Values estimated by a neural network for real and hypothetical materials (not first-principles results)

crystal	space group	case	theory	remark	result
Ba4N2ClF	No. 166	S_Cl center, growth conditions most conducive to defect formation	ML-r²SCAN with HSE06 band edges	further charges may be stable	formation energy with Fermi level in mid gap 0.3 eV
YScTe3Se	P-1	Se vacancy, in the growth that favours it most	ML-r²SCAN with HSE06 band edges	further charges may be stable	formation energy with Fermi level in mid gap 1.8 eV
La2Pd2O5	No. 84	Zr_La center, growth conditions most conducive to defect formation	ML-r²SCAN with HSE06 band edges	further charges may be stable	formation energy with Fermi level in mid gap 1.7 eV
Mg3MnTe4	P-43m	Ag on Mn's site	an ML model of the study of a defect (r²SCAN+rVV10, against HSE06's band edges, with one trapped carrier's self-interaction removed)	further charges may be stable	defect's formation energy in mid-gap, under the growth that favours it 0.2 eV